ordered Cd0.75Zn0.25S (space group P-43m), N-on-S substitution (NS), in the growth environment that most promotes this defect by ML-r²SCAN with HSE06 band edges (remark: further charges may be stable) => formation energy (EF = Eg/2) 2.87 eV
GaAlAs2 (space group P-4m2), Al vacancy, in the growth that favours it most by ML-r²SCAN+rVV10 with HSE06 band edges (remark: further charges may be stable) => formation energy (EF = Eg/2) 2.67 eV
LaSc2N3 (space group C2/m), La-on-N antisite defect (LaN), in the growth environment that most promotes this defect by ML-r²SCAN with HSE06 band edges (remark: further charges may be stable) => formation energy (EF = Eg/2) 4.17 eV
PbSi2O6 (space group P-31m), interstitial Pb, in the growth that favours it most by ML-r²SCAN with HSE06 band edges (remark: further charges may be stable) => formation energy (EF = Eg/2) 4.52 eV